Calculated results with some random noise added

[approximate DFT-r2SCAN] polar orthorhombic hafnium(IV) oxide, diffusion of interstitial Ca, q=+2 (remark: r2SCAN's barrier changed by +0.47 eV from the smaller supercell to the larger, so it may not be converged in the cell's size): migration energy barrier along the [0 0 1] direction = 2.28 eV
[approximate DFT-HSE06] θ-aluminum(III) oxide (space group C2/m, no. 12), F–Hf complex (F_O–Hf_Al): E(0/-1) - E_VBM = 5.42 eV